Estimates for ideal, clean interfaces

Task: estimate the surrogate r2SCAN+rVV10 result for TiN (001)/TiO₂ (101) (rutile type) (remark: this method failed a lab check: a work of adhesion's change between two substrates).
Answer: interfacial work of separation 1.2 J/m2

Task: estimate the surrogate r2SCAN+rVV10 result for NbRu (110) (P4/mmm) grown on PbSe (100) (Fm3̄m) (remark: this method failed a lab check: work of separation).
Answer: interfacial work of separation 2.2 J/m2

Task: estimate the surrogate r2SCAN+rVV10 result for YSi₂ (001) (I4₁/amd) grown on Pt₅Se₄ (001) (P2₁/c).
Answer: interfacial work of separation 1.7 J/m2

Q: What does surrogate r2SCAN+rVV10 give for Pm-3m LuPd(110) on Pbcn W2C(010)?
A: The interfacial work of separation is 3.6 J/m2.

Task: estimate the surrogate r2SCAN+rVV10 result for Pm-3m ScRh3(111) on Pnma BaBr2(001) (remark: this method failed a lab check: work of separation).
Answer: interfacial work of separation 0.9 J/m2

Q: What does surrogate r2SCAN+rVV10 give for ScAs (100) (Fm3̄m) grown on V₂Se₉ (110) (C2/c) (remark: this method failed a lab check: work of separation)?
A: The interfacial work of separation is 0.4 J/m2.

Q: What does surrogate r2SCAN+rVV10 give for Ir (111) (Fm3̄m) grown on GeSb₂Te₄ (0001) (R3̄m) (remark: this method failed a lab check: work of separation)?
A: The interfacial work of separation is 1.8 J/m2.

Q: What does surrogate r2SCAN+rVV10 give for Ca (100) (Fm3̄m) grown on BaNbO₃ (100) (Pm3̄m)?
A: The interfacial work of separation is 2.3 J/m2.

Task: estimate the surrogate r2SCAN+rVV10 result for SmRh (100) (Pm3̄m) grown on SrF₂ (111) (Fm3̄m) (remark: this method failed a lab check: work of separation).
Answer: interfacial work of separation 0.8 J/m2

Task: estimate the surrogate r2SCAN+rVV10 result for Pm-3m PaIr3(100) on P4/nmm LaCuOSe(101) (remark: this method failed a lab check: work of separation).
Answer: interfacial work of separation 2 J/m2

Task: estimate the surrogate r2SCAN+rVV10 result for Rh(001) on Li3PO4(110) (lithiophosphate structure) (remark: this method failed a lab check: a work of adhesion's change between two substrates).
Answer: interfacial work of separation 0.7 J/m2

Task: estimate the surrogate r2SCAN+rVV10 result for ZrSiO₄ (100) (I4₁/amd) grown on CsBr (110) (Pm3̄m).
Answer: interfacial work of separation 0.7 J/m2